Estimates from a network trained on simulations for possibly hypothetical materials.

ML-DFT (r2SCAN) gives tetragonal AlAuPt₂ (space group P4/nmm, no. 129) a plasma frequency of 6.05 eV.
ML-DFT (r2SCAN) predicts that triclinic CoGa₃Zn₄Mn₉Zr₁₁ (space group P1, no. 1) has a plasma frequency of 1.52 eV.
ML-DFT (r2SCAN) gives FeNi9Al2 (space group P4/mmm) a plasma frequency of 4.15 eV.
ML-DFT (r2SCAN) gives W2RhB2 (space group Immm) a plasma frequency of 4.77 eV.